tetragonal Sr2OSe [P4/nmm] / ML-r²SCAN+rVV10 shifted to the HSE06 gap / optical absorption edge at 1 μm⁻¹ (direct transitions only) 3.67 eV
monoclinic C4H10Br2O10Zn [C2/c] / ML-r²SCAN+rVV10 shifted to the HSE06 gap / optical absorption edge at 1 μm⁻¹ (direct transitions only) 5.46 eV
tetragonal C11F12O5 [I-42m] / ML-r²SCAN+rVV10 shifted to the HSE06 gap / optical absorption edge at 1 μm⁻¹ (direct transitions only) 5.25 eV
monoclinic YO(OH) [P21/m] / ML-r²SCAN shifted to the HSE06 gap / optical absorption edge at 1 μm⁻¹ (direct transitions only) 6.10 eV
rhombohedral CdGa4P4S [R3m] / ML-r²SCAN shifted to the HSE06 gap / optical absorption edge at 1 μm⁻¹ (direct transitions only) 2.63 eV
KAg2Cd2Br7 [I4/mmm] / ML-r²SCAN+rVV10 shifted to the HSE06 gap / optical absorption edge at 1 μm⁻¹ (direct transitions only) 2.96 eV
trigonal Cs4UO5 [P3m1] / ML-r²SCAN+rVV10 shifted to the HSE06 gap / optical absorption edge at 1 μm⁻¹ (direct transitions only) 4.38 eV
orthorhombic Cs2SeO4 [Pnma] / ML-r²SCAN shifted to the HSE06 gap / optical absorption edge at 1 μm⁻¹ (direct transitions only) 6.92 eV
trigonal RbLa(SeO4)2 [P-3] / ML-r²SCAN shifted to the HSE06 gap / optical absorption edge at 1 μm⁻¹ (direct transitions only) 6.70 eV
KMnCl2F [P4/mmm] / ML-r²SCAN+U shifted to the HSE06 gap / optical absorption edge at 1 μm⁻¹ (direct transitions only) 6.01 eV
orthorhombic MnAlO3 [Cmcm] / ML-r²SCAN+U shifted to the HSE06 gap / optical absorption edge at 1 μm⁻¹ (direct transitions only) 3.44 eV
triclinic O16B15N3 [P-1] / ML-r²SCAN+rVV10 shifted to the HSE06 gap / optical absorption edge at 1 μm⁻¹ (direct transitions only) 5.21 eV
triclinic SrTaF6 [P-1] / ML-r²SCAN shifted to the HSE06 gap / optical absorption edge at 1 μm⁻¹ (direct transitions only) 2.72 eV
trigonal HfGaBOF8 [P3m1] / ML-r²SCAN+rVV10 shifted to the HSE06 gap / optical absorption edge at 1 μm⁻¹ (direct transitions only) 8.20 eV
rhombohedral NaLi2CeBr6 [R3] / ML-r²SCAN+U shifted to the HSE06 gap / optical absorption edge at 1 μm⁻¹ (direct transitions only) 5.80 eV
rhombohedral CsK3(NO3)4 [R32] / ML-r²SCAN shifted to the HSE06 gap / optical absorption edge at 1 μm⁻¹ (direct transitions only) 5.64 eV